Machine-learning estimates, not calculations

HfO2 (space group P21/c), N migration by the vacancy mechanism, monoclinic, on O's site, paired with a vacancy of O, charge -1 by ML-predicted r2SCAN meta-GGA => migration barrier 3.03 eV
monoclinic gallium oxide, H-Na pair (H_i–Na_i) by ML-HSE06 hybrid DFT => pair binding energy for neutral pair from neutral constituents (isolated defects minus complex) 0.01 eV
3C-silicon carbide, I-Re pair (I_Si–Re_Si) by surrogate HSE06 hybrid DFT => pair binding energy for (I_Si–Re_Si)^{••••} from I_Si^{••} + Re_Si^{••} (isolated defects minus complex) -1.09 eV
monoclinic zirconia, Na-Se pair (Na_Zr–Se_O) by estimated HSE06 hybrid DFT => pair binding energy for n-type limit, EF = Ec (isolated defects minus complex) 0.63 eV
ordered Hf0.5Zr0.5O2 (space group Pc), Ge-In pair (Ge_Hf–In_Hf), modeled as an ordered alloy by surrogate HSE06 hybrid DFT => pair binding energy for (Ge_Hf–In_Hf)^{•} from Ge_Hf^{•} + In_Hf^{×} (isolated defects minus complex) 0.34 eV
alpha-quartz silica (space group P3221), Sn-Sn pair (Sn_Si–Sn_Si) by ML-predicted HSE06 hybrid DFT (remark: shallow levels aren't counted) => (-1/0) charge transition level above the VBM 5.94 eV
silicon-I, S-Fe pair (S_Si–Fe_i) by ML-HSE06 hybrid DFT (remark: shallow levels aren't counted) => (+1/+2) charge transition level above the VBM 0.32 eV
α-alumina, Cl-Se pair (Cl_O–Se_O) by estimated HSE06 hybrid DFT => pair binding energy for (Cl_O–Se_O)^{•} from Cl_O^{•} + Se_O^{×} (isolated defects minus complex) 0.37 eV
wurtzite GaN (space group P63mc), interstitial Ga next to interstitial Ga by ML-HSE06 hybrid DFT => pair binding energy for neutral pair from neutral constituents (isolated defects minus complex) 1.37 eV